| Compound | Space group | System | Theory | Remark | Result |
|---|---|---|---|---|---|
| La2O9S2 | P-1 | neutral V_{O} center, O-rich | ML-r2SCAN | - | defect formation enthalpy ΔH_f 2.50 eV |
| rhombohedral TiNb3O6(10-11)/cubic BAs(110) interface | - | - | ML-r²SCAN+rVV10 with HSE06 band edges | - | band offset VBM(TiNb3O6) − VBM(BAs) -0.69 eV |
| Sn3Ga2ZnS13 | I2_12_12_1 | - | ML-r²SCAN+rVV10 | - | shear modulus G 18.7 GPa |
| a-LaO1.29P0.14–InGaAs2 interface | - | - | ML-r²SCAN with hybrid band edges | a learned potential made the glass; this method failed a lab check | conduction-band offset ΔE_c (La1O1.29P0.14 relative to InGaAs2) 2.49 eV |